* bcc V(100) deposited on L12 CuAu3(110): ML-r2SCAN+rVV10 (remark: this method failed a lab check) work of separation 4.09 J/m^2
* Imma BaPbO3(121) on I41/amd TiO2(101): ML-r2SCAN+rVV10 with HSE06 band edges hole barrier from BaPbO3 into TiO2 0.61 eV
* iridium silicide (Ir5Si3) (Pbam), (0 4 1) surface plane: ML-r2SCAN meta-GGA E_vac − EF 5.11 eV
* sodium mercury arsenide (Na4HgAs2) (R-3m), Na vacancy: ML-DD-RSH-CAM (remark: further charges may be stable) charge-state transition level (0/+) referenced to the VBM 0.26 eV
* Ca2In/GaN(000-1) metal-semiconductor junction: ML-r2SCAN with HSE06 band edges (remark: this method failed a lab check) electron barrier height 0.90 eV
* radium zinc plutonium oxide (Ra2ZnPuO6) (Fm-3m), O interstitial, at the chemical potential limit most favorable to the defect: ML-r2SCAN with HSE06 band edges (remark: further charges may be stable) defect formation energy with EF halfway between the VBM and CBM 2.51 eV
* Cs3Cr4O4(PO4)3 (P1), at 300 K: ML-r2SCAN+U phonon thermal conductivity of the isotopically pure crystal 0.90 W/m-K
* lead hafnium oxide (PbHf2O6) (P321), neutral O vacancy, O-rich conditions: ML-r2SCAN meta-GGA energy of formation 2.61 eV
* Si3Ge covered by a-Si0.7Ta0.3Se1.31N0.56: ML-r2SCAN with hybrid band edges (remark: a learned potential made the glass; this method failed a lab check) electron barrier from Si3Ge into Si0.7Ta0.3Se1.31N0.56 1.29 eV
* magnesium gallium chromium oxide (MgGaCrO4) (Imma): ML-r2SCAN meta-GGA conduction-band effective mass 0.83 m₀
* strontium telluride (Sr4Te3) (I-43d), (1 0 0) surface plane: ML-RPBE chlorine adsorption energy calculated with the RPBE functional -3.05 eV
* Ta5Si3/AlGaAs2(110) metal-semiconductor junction: ML-r2SCAN with HSE06 band edges (remark: this method failed a lab check) electron barrier height 0.78 eV
* a-La–Hf–Si–O–N (31 at.% La, 8.5 at.% Hf, 3 at.% Si, 33.3 at.% O and 24.1 at.% N): ML-r2SCAN+rVV10 (remark: a learned potential made the glass) formation energy per atom -2.74 eV/atom
* C12H8Bi2O4S (P21/c): ML-HSE06 hybrid DFT estimated electronic band gap 2.94 eV
* Ni4Ga3Ge (Im-3m), (110) surface: ML-r2SCAN meta-GGA surface energy 0.93 J/m^2
* tetragonal BaO2(001) deposited on tetragonal SrHBr(001): ML-r2SCAN+rVV10 (remark: this method failed a lab check) work of separation 0.28 J/m^2
* amorphous Hf89Pb11 oxynitride with 27% N: ML-r2SCAN+rVV10 (remark: a learned potential made the glass) formation energy per atom -2.99 eV/atom
* scandium platinum selenide (Sc2Pt6Se5) (R3), (10-11) surface plane: ML-r2SCAN+rVV10 E_vac − EF 4.93 eV
* MgIn2Se4 bilayer: ML-r2SCAN+rVV10 (remark: this method failed a lab check) work of separation 0.256 J/m^2
* amorphous Si48Co23La23P6 oxide: ML-r2SCAN meta-GGA (remark: a learned potential made the glass) ε(0) 9.9
* Ni2HOBr (P3m1): ML-r2SCAN+rVV10 (remark: without LO-TO splitting) highest Γ-point phonon frequency 2000 cm⁻¹
* MgHfS3 (Pnma), (100) surface, from the bulk band edges: ML-HSE06 hybrid DFT ionization energy 6.92 eV
* bcc V(110) deposited on cubic ScSb(100): ML-r2SCAN+rVV10 (remark: this method failed a lab check) work of separation 2.75 J/m^2
* a-InGeAsSe (atomic ratio In:Ge:As:Se = 8:14:55:23): ML-r2SCAN meta-GGA (remark: a learned potential made the glass) ε(0) 17.1
* Ti-Zr compound Ti3Zr (P6/m), (32-50) surface plane: ML-r2SCAN meta-GGA surface energy 1.98 J/m^2
* junction between SrZrxSn1−xO3 (x = 0.75) and SrHfxTi1−xO3 (x = 0.5) on a (001) Ba0.5Ca0.5Zr0.25Hf0.75O3 substrate: an ML model of a dielectric-dependent hybrid with spin–orbit coupling (remark: this method failed a lab check) hole barrier from SrZr0.75Sn0.25O3 into SrHf0.5Ti0.5O3 -0.44 eV
* Re (P63/mmc), dilute Si solute: ML-r2SCAN meta-GGA solution energy E_sol (elemental solute reference) 0.02 eV
* Hf4C3N (I4/mmm): ML-r2SCAN meta-GGA G-modulus 207 GPa
* WFe2O6 (P42/mnm), (001) surface, from the bulk band edges: ML-HSE06 hybrid DFT ionization energy 6.35 eV
* Au7Hg (P-6m2), neutral Au vacancy, Au-rich: ML-r2SCAN meta-GGA energy of formation 0.16 eV
* LiSr2Ga(TiN2)4 (Pban): ML-r2SCANh high-frequency dielectric constant ε∞ 6.82
* a-Si–Nb–O (24.7 at.% Si, 7.4 at.% Nb and 67.9 at.% O): ML-r2SCAN+rVV10 (remark: a learned potential made the glass) formation energy per atom -2.93 eV/atom